Neural-network predictions for materials that may not exist (not simulated directly).

Calculations on Ba2 Cs1 K1 Nb2 O12 Zr2 (space group P4̄m2) with ML-DFT-HSE06 yield an estimated band-gap energy of 3.49 eV.

Calculations on Fe6NiSb4 (space group P3m1) with ML-DFT-HSE06 yield an estimated band-gap energy of 0.00 eV.

Calculations on Cu2 O7 P1 V1 (space group Cm) with ML-DFT-HSE06 yield an estimated band-gap energy of 3.65 eV.

With ML-DFT-HSE06, we obtain for Li2 S3 Th1 (space group C2/c) an estimated band-gap energy of 3.17 eV.

With ML-GW (G0W0@r2SCAN), we obtain for LiRhSe2 (space group P-3m1) an estimated band-gap energy of 1.15 eV.

Calculations on BiSCl (space group Pnma) with ML-DFT-HSE06 yield an estimated band-gap energy of 2.80 eV.

Calculations on Th₂Te₂H₃CI (space group P1̄) with ML-DFT-HSE06 yield an estimated band-gap energy of 1.81 eV.

Calculations on Ba8Ca4Sb6TeS2 (space group Fd-3m) with ML-DFT-HSE06 yield an estimated band-gap energy of 1.46 eV.

With ML-DFT-HSE06, we obtain for O12 Sn1 Ta1 V3 (space group R3c) an estimated band-gap energy of 4.22 eV.

Calculations on Ba5 Mn3 S6 Te7 Ti1 Y3 (space group I4̄) with ML-DFT-HSE06 yield an estimated band-gap energy of 1.55 eV.

With ML-DFT-HSE06, we obtain for Al5 In10 Ni8 Pd4 Sc45 (space group R3m) an estimated band-gap energy of 0.00 eV.

Calculations on Ac2 As7 Br7 Sr2 (space group I4₁/amd) with ML-DFT-HSE06 yield an estimated band-gap energy of 1.03 eV.

With ML-DFT-HSE06, we obtain for S1 Sb1 Ti1 (space group P3m1) an estimated band-gap energy of 0.00 eV.

Calculations on Gd1 O14 Ru4 Tl1 W2 (space group I4̄) with ML-DFT-HSE06 yield an estimated band-gap energy of 0.54 eV.

With ML-DFT-HSE06, we obtain for Br2 Ge1 (space group Pnma) an estimated band-gap energy of 3.22 eV.

Calculations on Y2C2Te (space group P21/c) with ML-DFT-HSE06 yield an estimated band-gap energy of 0.17 eV.